Machine-learning estimates, not calculations

cubic ceria, Ni–Al defect pair (Ni_i–Al_Ce); ML-predicted HSE06 hybrid DFT; binding energy of the complex ((Al_Ce-Ni_i) (q = +3) formed from Al_Ce (q = 0) + Ni_i (q = +3), energy cost of separating the pair): 1.99 eV
h-boron nitride (space group #194), Be–Ag defect pair (Be_B–Ag_B); ML-estimated HSE06 hybrid DFT; binding energy of the complex ((Ag_B-Be_B) (q = -1) formed from Ag_B (q = 0) + Be_B (q = -1), energy cost of separating the pair): 0.88 eV
polar orthorhombic hafnium oxide (space group #29), Be–Al defect pair (Be_i–Al_Hf); surrogate HSE06 hybrid DFT; binding energy of the complex ((Al_Hf-Be_i) (q = -1) formed from Al_Hf (q = -1) + Be_i (q = 0), energy cost of separating the pair): 0.53 eV
3C-silicon carbide, O–Mg defect pair (O_C–Mg_Si); ML-estimated HSE06 hybrid DFT (remark: shallow levels aren't counted); trap level Et − Ev (+/0): 0.21 eV
alpha-quartz germanium dioxide, vacancy–Br defect pair (V_O–Br_O); ML-estimated HSE06 hybrid DFT; binding energy of the complex ((Br_O-V_O) (q = 0) formed from Br_O (q = 0) + V_O (q = 0), energy cost of separating the pair): 0.78 eV
bixbyite In2O3 (space group Ia-3), Sr on In's site next to interstitial Li; ML-estimated HSE06 hybrid DFT; binding energy of the complex (Fermi level at the host's own trapped hole's level, energy cost of separating the pair): -0.02 eV
beta-silicon nitride, O–Na defect pair (O_N–Na_Si); ML-estimated HSE06 hybrid DFT (remark: shallow levels aren't counted); trap level Et − Ev (+/0): 0.45 eV
beta-gallium oxide, H–La defect pair (H_i–La_Ga); ML-estimated HSE06 hybrid DFT; binding energy of the complex ((La_Ga-H_i) (q = +1) formed from La_Ga (q = 0) + H_i (q = +1), energy cost of separating the pair): 0.18 eV
diamond-cubic germanium, Na–Cl defect pair (Na_i–Cl_i); ML-HSE06 hybrid DFT; binding energy of the complex (neutral pair from neutral constituents, energy cost of separating the pair): 0.43 eV
rock-salt magnesium oxide (space group #225), vacancy-assisted diffusion of substitutional Ge on Mg sites, charge state 0; ML-predicted r2SCAN meta-GGA; migration barrier: 2.56 eV
HZO (space group #7), Cr–Na defect pair (Cr_i–Na_Zr), ordered alloy; ML-predicted HSE06 hybrid DFT; binding energy of the complex (Fermi level at the host's own trapped hole's level, energy cost of separating the pair): 0.94 eV
diamond-cubic carbon (space group #227), vacancy-assisted diffusion of substitutional Y on C sites, charge state +1; ML-estimated HSE06 hybrid DFT; migration barrier: 10.31 eV
YOF (space group R-3m), Nb migration by the vacancy mechanism, rhombohedral, on Y's site, paired with a vacancy of Y, charge -1; estimated r2SCAN meta-GGA; migration barrier: 3.31 eV
wurtzite GaN (space group P63mc), P on Ga's site next to interstitial N; estimated HSE06 hybrid DFT; binding energy of the complex ((P_Ga-N_i) (q = +2) formed from P_Ga (q = +2) + N_i (q = 0), energy cost of separating the pair): 0.81 eV
w-aluminum nitride, Lu–B defect pair (Lu_Al–B_Al); ML-HSE06 hybrid DFT; binding energy of the complex (neutral pair from neutral constituents, energy cost of separating the pair): 0.31 eV
quartz (silica) (space group #154), H–P defect pair (H_i–P_Si); ML-HSE06 hybrid DFT; binding energy of the complex ((P_Si-H_i) (q = +2) formed from P_Si (q = +1) + H_i (q = +1), energy cost of separating the pair): -1.18 eV
cubic zinc sulfide, Sr–Si defect pair (Sr_Zn–Si_Zn); ML-predicted HSE06 hybrid DFT; binding energy of the complex (neutral pair from neutral constituents, energy cost of separating the pair): 0.36 eV
zinc-blende InP (space group F-43m), Ga on P's site next to W on In's site; ML-predicted HSE06 hybrid DFT (remark: shallow levels aren't counted); trap level Et − Ev (0/−): 1.24 eV
2H-molybdenum disulfide (space group #194), Cu–vacancy defect pair (Cu_i–V_Mo); estimated HSE06 hybrid DFT (remark: shallow levels aren't counted); trap level Et − Ev (0/−): 0.37 eV
C-type yttrium oxide, H–Ag defect pair (H_i–Ag_Y); ML-predicted HSE06 hybrid DFT (remark: shallow levels aren't counted); trap depth Ec − Et (2+/+): 5.46 eV
cassiterite (tin dioxide), Cu–Hf defect pair (Cu_i–Hf_Sn); estimated HSE06 hybrid DFT; binding energy of the complex (Fermi energy at the conduction band edge, energy cost of separating the pair): 0.29 eV
Si2N2O (space group Cmc21), Cl on O's site next to interstitial vanadium (V, which isn't a vacancy); ML-predicted HSE06 hybrid DFT (remark: shallow levels aren't counted); trap level Et − Ev (0/−): 5.26 eV
hexagonal lanthanum oxide, Sb–Ga defect pair (Sb_La–Ga_La); estimated HSE06 hybrid DFT (remark: shallow levels aren't counted); trap level Et − Ev (2+/0): 2.96 eV
WC-type tantalum nitride (space group #187), vacancy-assisted diffusion of substitutional Mn on N sites; ML-estimated r2SCAN meta-GGA; migration barrier: 4.87 eV
2H-tungsten diselenide, Mn–B defect pair (Mn_W–B_W); ML-estimated HSE06 hybrid DFT (remark: shallow levels aren't counted); trap depth Ec − Et (0/−): 1.03 eV
tungstenite (tungsten disulfide) (space group #194), Zr–C defect pair (Zr_W–C_S); surrogate HSE06 hybrid DFT; binding energy of the complex (Fermi energy at mid-gap, energy cost of separating the pair): -0.07 eV
IGZO (space group #10), Ti–Al defect pair (Ti_In–Al_Zn), ordered alloy; estimated HSE06 hybrid DFT; binding energy of the complex (neutral pair from neutral constituents, energy cost of separating the pair): -0.26 eV
diamond cubic silicon (space group #227), Bi–Ag defect pair (Bi_Si–Ag_Si); ML-HSE06 hybrid DFT; binding energy of the complex (neutral pair from neutral constituents, energy cost of separating the pair): 1.16 eV
wurtzite zinc oxide, Sr–Ag defect pair (Sr_Zn–Ag_Zn); ML-estimated HSE06 hybrid DFT; binding energy of the complex (neutral pair from neutral constituents, energy cost of separating the pair): 0.1 eV
CuAu-I ordered InGaAs2 (space group #115), Mn–Cl defect pair (Mn_In–Cl_As), ordered alloy; ML-predicted HSE06 hybrid DFT; binding energy of the complex ((Cl_As-Mn_In) (q = +1) formed from Cl_As (q = +2) + Mn_In (q = -1), energy cost of separating the pair): 0.96 eV
monoclinic ZrO2 (space group P21/c), In on Zr's site next to Si on Zr's site; ML-HSE06 hybrid DFT (remark: shallow levels aren't counted); trap depth Ec − Et (−/2−): 0.22 eV
cubic boron arsenide (space group #216), Fe–Hf defect pair (Fe_i–Hf_B); ML-HSE06 hybrid DFT; binding energy of the complex ((Hf_B-Fe_i) (q = 0) formed from Hf_B (q = +1) + Fe_i (q = 0) + e⁻, energy cost of separating the pair): 0.36 eV